Estimated by a model fitted to DFT

Calculations on PtGe(001)/SrMg2Sb2(0001) with ML-r2SCAN+rVV10 (remark: this method failed a lab check: work of separation) yield a work per unit area to separate the interface into two free surfaces of 1.2 J/m².
Calculations on LiC(101)/AgAlO2(11-20) with ML-r2SCAN+rVV10 yield a work per unit area to separate the interface into two free surfaces of 0.9 J/m².
With ML-r2SCAN+rVV10, we obtain for Fm-3m Ir(111) on Fddd InOF(011) (remark: this method failed a lab check: work of separation) a work per unit area to separate the interface into two free surfaces of 1.3 J/m².
Calculations on R-3m MoB2(10-14) on Fddd RuAl2(001) with ML-r2SCAN+rVV10 (remark: this method failed a lab check: work of separation) yield a work per unit area to separate the interface into two free surfaces of 3.1 J/m².
Calculations on Ti2C(100)/Lu(0001) with ML-r2SCAN+rVV10 yield a work per unit area to separate the interface into two free surfaces of 3 J/m².
With ML-r2SCAN+rVV10, we obtain for Pnma Co2Si(101) on Pm-3m YMg(110) a work per unit area to separate the interface into two free surfaces of 3.5 J/m².
With ML-r2SCAN+rVV10, we obtain for BaNb7O9(001)/hexagonal CdS(10-10) (remark: this method failed a lab check: work of separation) a work per unit area to separate the interface into two free surfaces of 0.8 J/m².
Calculations on Ir(111)/Cr2AlC(0001) with ML-r2SCAN+rVV10 yield a work per unit area to separate the interface into two free surfaces of 6.2 J/m².
Calculations on P63/mmc MnAs(10-10) on Immm RbO(011) with ML-r2SCAN+rVV10 (remark: this method failed a lab check: work of separation) yield a work per unit area to separate the interface into two free surfaces of 0.3 J/m².
Calculations on I41/amd Sn(110) on Cmc21 ZrGeTe4(010) with ML-r2SCAN+rVV10 (remark: this method failed a lab check: work of separation) yield a work per unit area to separate the interface into two free surfaces of 0.3 J/m².
With ML-r2SCAN+rVV10, we obtain for Ti3AlN(110)/RbH(110) (remark: this method failed a lab check: work of separation) a work per unit area to separate the interface into two free surfaces of 1.4 J/m².
Calculations on CoSn2(101)/XeF2(101) with ML-r2SCAN+rVV10 (remark: this method failed a lab check: work of separation) yield a work per unit area to separate the interface into two free surfaces of 1.8 J/m².
With ML-r2SCAN+rVV10, we obtain for Zr(0001)/ζ-Fe2N-type V2C(110) (remark: this method has passed no lab check, and failed one on pairs that react) a reversible work per unit area to separate the interface into two free surfaces of 4.3 J/m².
Calculations on Sb(0001)/Ru-ended caesium chloride-type RuSi(111) with ML-r2SCAN+rVV10 (remark: this method has passed no lab check, and failed one on pairs that react) yield a reversible work per unit area to separate the interface into two free surfaces of 1.9 J/m².
With ML-r2SCAN+rVV10, we obtain for V2C(110)/GaGeTe(0001) (remark: this method failed a lab check: work of separation) a work per unit area to separate the interface into two free surfaces of 2.3 J/m².
Calculations on Re(0001)/Nb4O5(100) with ML-r2SCAN+rVV10 yield a work per unit area to separate the interface into two free surfaces of 3.7 J/m².
With ML-r2SCAN+rVV10, we obtain for monoclinic Ga2O3(100)/Bi2O2S(110) a work per unit area to separate the interface into two free surfaces of 0.5 J/m².
With ML-r2SCAN+rVV10, we obtain for RuAl(110)/LaS(100) a work per unit area to separate the interface into two free surfaces of 2.3 J/m².
With ML-r2SCAN+rVV10, we obtain for ScAl3(111)/Pt2Si(112) a work per unit area to separate the interface into two free surfaces of 3.1 J/m².
With ML-r2SCAN+rVV10, we obtain for cubic GaN(111)A/B6As(0001) a work per unit area to separate the interface into two free surfaces of 3.5 J/m².
Calculations on MoB2(10-11)/β-W(110) with ML-r2SCAN+rVV10 yield a work per unit area to separate the interface into two free surfaces of 5.4 J/m².
Calculations on F-43m BN(111)A on P63/mmc BaAgP(0001) with ML-r2SCAN+rVV10 yield a work per unit area to separate the interface into two free surfaces of 1.1 J/m².
Calculations on Fm-3m HoTe(100) on P3121 BeF2(10-11) with ML-r2SCAN+rVV10 (remark: this method failed a lab check: work of separation) yield a work per unit area to separate the interface into two free surfaces of 0.8 J/m².
With ML-r2SCAN+rVV10, we obtain for YZn(110)/CoSi(110) a work per unit area to separate the interface into two free surfaces of 3 J/m².